Surrogate-model predictions (not calculations).

When a pair of Co_Zn and Zn_Co antisite defects in UCo2Zn20 (space group Pm) (charge: 0) is calculated with ML-r2SCAN, the formation energy of a close antisite pair is -0.2 eV.
When CoAl(110) on GeO2(110) (rutile structure) is calculated with ML-r²SCAN+rVV10 with HSE06 band edges, the barrier height ΦBn is 0.7 eV.
When a TiN/Si(111) Schottky junction, with interfacial Ba is calculated with ML-r2SCAN, the interfacial energy is 1.4 J/m^2.
When amorphous Te77Se14Sb9 is calculated with ML-r²SCAN+rVV10 (remark: a learned potential made the glass), the Young modulus is 19 GPa.
We ran ML-r2SCAN on the (001) Ca2AlCrSe5 surface (space group I-42m) and found that its VBM depth below vacuum is 5.7 eV.
When Ti6MoRu (space group P4/mmm) is calculated with ML-r2SCAN, the bulk modulus B is 144 GPa.
When amorphous Fe69Nb24Si7 is calculated with ML-r2SCAN (remark: a learned potential made the glass), the ΔEf is 0.1 eV/atom.
When the (010) zirconium digermanide surface (space group Cmcm) is calculated with ML-r2SCAN, the r²SCAN adsorption energy of O is -0.5 eV.